Learned estimates of DFT results for possibly hypothetical materials:

compound & symmetry & system & theory & remark & result \\
\hline
Cu$_{2}$Sn$_{2}$O$_{5}$(11$\bar{3}$) slab & Pc & - & ML-r2SCAN+rVV10 & - & surface energy σ 1.00 J/m² \\
amorphous 37.5Ta$_{2}$O$_{5}$–29.2Ga$_{2}$O$_{3}$–33.3PbO (mol%) & - & - & ML-r2SCAN+rVV10 & a learned potential made the glass & modulus of elasticity in tension 67 GPa \\
Ag2HgGeSeS3 & P1 & - & ML-r2SCAN+rVV10 & - & E$_{f}$ -0.26 eV/atom \\
SIr$_{2}$O$_{7}$ & Cmc2$_{1}$ & - & ML-r2SCAN+rVV10 & - & estimated band gap E$_{g}$ 0.00 eV \\
HfSe$_{2}$ monolayer contacted by Cd (0001) & - & - & ML-r2SCAN+rVV10 & - & work of separation without relaxation 0.52 J/m² \\
Ga$_{2}$SiO$_{5}$ & I4$_{1}$/amd & - & ML-r²SCAN & - & shear modulus of elasticity 90 GPa \\
Rb2MoS4 & Pnma & (010) surface & ML-r2SCAN+rVV10 & - & surface energy σ 0.28 J/m² \\
amorphous P$_{0.67}$B$_{0.33}$O$_{0.931}$N$_{0.826}$ & - & - & ML-r2SCAN+rVV10 & a learned potential made the glass & mass density (ρ) 2.61 g/cc \\
cubic ZnSe (110) covered by rock-salt LiH (100) & - & - & ML-r2SCAN+rVV10 with HSE06 band edges & - & band offset VBM(film) − VBM(substrate) -0.57 eV \\
amorphous Ge85Si15 oxide & - & - & ML-r2SCAN+rVV10 & a learned potential made the glass & mass density (ρ) 3.40 g/cc \\
Li5Al5In6Au4 & P-6 & - & ML-r²SCAN & - & shear modulus of elasticity 32.3 GPa \\
ZnHgSe2 & I-42d & Li on Zn's site & ML-r2SCAN with HSE06 band edges & further charges may be stable & (0/-1) level relative to the valence band maximum 0.01 eV \\
MgHgTe2 & Pmn21 & - & ML-r²SCAN & - & r2SCAN high-frequency relative permittivity 7.85 \\
amorphous Ag$_{5}$Co$_{57}$As$_{38}$ & - & - & ML-r2SCAN+rVV10 & a learned potential made the glass & modulus of elasticity in tension 97 GPa \\
YAg/InAlAs$_{2}$ (110) stack & - & - & ML-r2SCAN with HSE06 band edges & this method failed a lab check & n-type Schottky barrier height 0.28 eV \\
SrZnGa14Cu4Ag6 & P-6m2 & - & ML-PBEsol+SOC & - & electrical resistivity at 300 K 18.3 μΩ-cm \\
NiAgScSe$_{2}$S & P$\bar{1}$ & nitrogen at the sulfur position (N$_{\mathrm{S}}$), at the allowed chemical potentials that minimize its formation energy & ML-r2SCAN with HSE06 band edges & further charges may be stable & energy of defect formation with the Fermi level at the gap centre 2.53 eV \\
HfTeS(11$\bar{2}$0) slab & P3m1 & - & ML-RPBE & - & E$_{ads}$ of NH$_{2}$ (RPBE) -0.05 eV \\
Sr$_{6}$CdHf(BO$_{3}$)$_{6}$ & R$\bar{3}$ & - & ML-r²SCAN & - & total (electronic + ionic) dielectric constant 11.7 \\
Ca2CuVO6 & Fm-3m & (100) surface & ML-r²SCAN & - & IP 5.29 eV \\
trigonal CaSb$_{2}$O$_{6}$ (10$\bar{1}$2) covered by cubic LiBr (100) & - & - & ML-r2SCAN+rVV10 with HSE06 band edges & - & band offset VBM(film) − VBM(substrate) 1.66 eV \\
VCoSi/GaAs (110) stack & - & - & ML-r²SCAN & - & interfacial energy γ 1.81 J/m² \\
HfNb$_{2}$ON$_{4}$(100) slab & Cmcm & - & ML-r²SCAN & - & surface energy σ 1.27 J/m² \\
monoclinic Nb$_{2}$Se (001) deposited on orthorhombic Ag$_{2}$O$_{3}$ (010) & - & - & ML-r2SCAN+rVV10 with HSE06 band edges & this method failed a lab check & n-type Schottky barrier height 0.23 eV \\